Estimates from a network trained on simulations for real and hypothetical materials (not first-principles results)

ML-r2SCAN with HSE06's shift run on amorphous Ge30As11Sb12Te47 (remark: a learned potential made the glass; this method failed a lab check) finished: predicted Tauc optical gap = 0.48 eV
ML-DD-RSH-CAM run on ZnSiAsP (I2₁2₁2₁, no. 24), vacancy on the P sublattice (remark: further charges may be stable) finished: transition level ε(+/0) measured from the VBM = 0.73 eV
ML-r2SCAN+rVV10 run on amorphous 67B₂O₃–21Al₂O₃–12Nb₂O₅ (mol%) (remark: a learned potential made the glass) finished: density (d) = 2.50 g/cm3
ML-DD-RSH-CAM with spin-orbit coupling run on PtAlSe (P213) finished: predicted E_g = 0.43 eV
ML-r2SCAN+rVV10 run on Cd₂MgCaTe₄ (P4/nbm, no. 125) finished: predicted E_g = 1.60 eV
ML-r²SCAN run on interface between Tl and Ge (111) finished: interface energy = 0.56 J m-2
an ML model of the study of adsorption in HSE06 (starting from r2SCAN's structures) run on CuFe₃(1 0 0) slab (P4/nmm, no. 129) finished: NH₃ adsorption energy (HSE06) = -0.82 eV
ML-r²SCAN run on Ni₇HoCaP₄ (Imm2, no. 44) finished: ħω_p = 2.21 eV